alpha-SrAl2O4, (001) face / ML-r2SCAN meta-GGA / E_surf 1.40 J/m^2
Cu4Ti3O10 [No. 139], (001) face / ML-r2SCAN+rVV10 / E_surf 0.91 J/m^2
HfCo3N6 [P21/m], (101) surface / ML-r2SCAN meta-GGA / E_surf 0.94 J/m^2
GePBr [No. 62], (302) face / ML-r2SCAN meta-GGA / E_surf 0.16 J/m^2
Rb3PO3S [R3c], (11-26) surface / ML-r2SCAN+U / E_surf 0.29 J/m^2
LaPdP [No. 194], (11-22) face / ML-r2SCAN+rVV10 / E_surf 1.29 J/m^2
Fr2YSe3 [No. 12], (20-1) face / ML-r2SCAN meta-GGA / E_surf 0.17 J/m^2
MgNi5Ga2 [I4/mmm], (001) surface / ML-r2SCAN meta-GGA / E_surf 1.82 J/m^2